Neural-network predictions for known or invented materials (not calculations)

ML-r²SCAN with HSE06 band edges gives a Cu dopant on a Fe site in potassium iron telluride K4FeTe3 in C2/m, No. 12 (in the growth that favours it most) (remark: further charges may be stable) an energy of defect formation with the Fermi level at the gap centre of 0.51 eV. ML-r²SCAN+rVV10 with HSE06 band edges predicts that a Se dopant on a Br site in CaBr2·6H2O in P321, No. 150 (in the growth that favours it most) (remark: further charges may be stable) has an energy of defect formation with the Fermi level at the gap centre of 0.73 eV. ML-r²SCAN with HSE06 band edges predicts that an Al dopant on a Mg site in MgTiO3 (magnesium titanate) in R3c, No. 161 (in the growth that favours it most) (remark: further charges may be stable) has an energy of defect formation with the Fermi level at the gap centre of -1.08 eV. ML-r²SCAN with HSE06 band edges gives interstitial F in Co2(SeO3)(TeO3) in R-3, No. 148 (in the growth that favours it most) (remark: further charges may be stable) an energy of defect formation with the Fermi level at the gap centre of 0.89 eV. an ML model of the study of a defect (r²SCAN, against HSE06's band edges, with one trapped carrier's self-interaction removed) gives a Sb dopant on a Te site in TeSO4 in Cc, No. 9 (remark: further charges may be stable) an E_f(defect) at E_F = (E_V + E_C)/2 for the most favorable chemical potentials of 0.23 eV. ML-r²SCAN with HSE06 band edges predicts that a Fe dopant on a Ga site in C8H20Ga2O2 in P-1, No. 2 (in the growth that favours it most) (remark: further charges may be stable) has an energy of defect formation with the Fermi level at the gap centre of 1.70 eV. ML-r²SCAN with HSE06 band edges predicts that a F dopant on an O site in TiO2 (titanium dioxide) in Pbca, No. 61 (in the growth that favours it most) (remark: further charges may be stable) has an energy of defect formation with the Fermi level at the gap centre of -1.58 eV. ML-r²SCAN with HSE06 band edges gives a Zr dopant on an In site in calcium indium fluoride CaInF5 in C2/c, No. 15 (in the growth that favours it most) (remark: further charges may be stable) an energy of defect formation with the Fermi level at the gap centre of -1.23 eV. ML-r²SCAN with HSE06 band edges predicts that a Ba dopant on a Cs site in intermetallic Cs3RbAu2Bi2 in Pm, No. 6 (in the growth that favours it most) (remark: further charges may be stable) has an energy of defect formation with the Fermi level at the gap centre of 0.38 eV. ML-r²SCAN with HSE06 band edges predicts that Ba vacancy in Ba2NbN3 in C2/c (in the growth that favours it most) (remark: further charges may be stable) has an energy of defect formation with the Fermi level at the gap centre of 2.31 eV. ML-r²SCAN with HSE06 band edges gives Ce on Cu's site in Cu2TiSe3 in C2/m (in the growth that favours it most) (remark: further charges may be stable) an energy of defect formation with the Fermi level at the gap centre of 1.92 eV. ML-r²SCAN with HSE06 band edges predicts that the P self-interstitial in In8SbP7 in R-3m, No. 166 (in the growth that favours it most) (remark: further charges may be stable) has an energy of defect formation with the Fermi level at the gap centre of 2.19 eV. ML-r²SCAN with HSE06 band edges gives a Li dopant on a Cd site in cadmium beryllium sulfide Cd4BeS5 in I-4, No. 82 (in the growth that favours it most) (remark: further charges may be stable) an energy of defect formation with the Fermi level at the gap centre of 0.21 eV. ML-r²SCAN with HSE06 band edges predicts that the N self-interstitial in LaN (lanthanum nitride) in Fm-3m, No. 225 (in the growth that favours it most) (remark: further charges may be stable) has an energy of defect formation with the Fermi level at the gap centre of 1.71 eV. ML-r²SCAN with HSE06 band edges gives a vanadium dopant on a Ga site in scandium gallium nitride ScGa7N8 in Cm, No. 8 (in the growth that favours it most) (remark: further charges may be stable) an energy of defect formation with the Fermi level at the gap centre of 0.78 eV. an ML model of the study of a defect (r²SCAN, against HSE06's band edges) gives a Si dopant on a Ga site in GaP (gallium phosphide) in P6_3mc, No. 186 (remark: further charges may be stable) an E_f(defect) at E_F = (E_V + E_C)/2 for the most favorable chemical potentials of 0.34 eV. an ML model of the study of a defect (r²SCAN+rVV10, against HSE06's band edges) predicts that a P dopant on a Te site in mercury zinc telluride HgZn3Te4 in Pmn2_1, No. 31 (remark: further charges may be stable) has an E_f(defect) at E_F = (E_V + E_C)/2 for the most favorable chemical potentials of 0.36 eV. ML-r²SCAN+rVV10 with HSE06 band edges gives a Li dopant on a Cd site in cadmium zinc selenide Cd3ZnSe4 in P-43m, No. 215 (in the growth that favours it most) (remark: further charges may be stable) an energy of defect formation with the Fermi level at the gap centre of 0.29 eV. an ML model of the study of a defect (r²SCAN, against HSE06's band edges) predicts that N on O's site in LuTaO4 in P2/c (remark: further charges may be stable) has an E_f(defect) at E_F = (E_V + E_C)/2 for the most favorable chemical potentials of 1.37 eV. an ML model of the study of a defect (r²SCAN, against HSE06's band edges) predicts that a N dopant on an O site in calcium hafnium oxide Ca2HfO4 in Pbam, No. 55 (remark: further charges may be stable) has an E_f(defect) at E_F = (E_V + E_C)/2 for the most favorable chemical potentials of 1.33 eV. an ML model of the study of a defect (r²SCAN, against HSE06's band edges) predicts that a Mn dopant on an Y site in yttrium scandium oxide YSc3O6 in Ia-3, No. 206 (remark: further charges may be stable) has an E_f(defect) at E_F = (E_V + E_C)/2 for the most favorable chemical potentials of 0.34 eV. ML-r²SCAN+rVV10 with HSE06 band edges predicts that a vacant As site in SmAs7S12 in C2/m, No. 12 (in the growth that favours it most) (remark: further charges may be stable) has an energy of defect formation with the Fermi level at the gap centre of 0.40 eV. ML-r²SCAN with HSE06 band edges predicts that a S dopant on a Se site in CsRb3Te3Pt8Se9 in P-3m1, No. 164 (in the growth that favours it most) (remark: further charges may be stable) has an energy of defect formation with the Fermi level at the gap centre of 0.03 eV. ML-r²SCAN+rVV10 with HSE06 band edges predicts that a Cd-on-Ag antisite in Cd5Si3Ag10Ge2Te20 in I4/mmm, No. 139 (in the growth that favours it most) (remark: further charges may be stable) has an energy of defect formation with the Fermi level at the gap centre of 0.32 eV.